Surrogate-model predictions

A pair made of interstitial vanadium and interstitial Ni in baddeleyite-type hafnium oxide was studied in ML-predicted HSE06 hybrid DFT (remark: shallow levels aren't counted), where its (-2/-3) level relative to the valence band maximum equals 5.62 eV.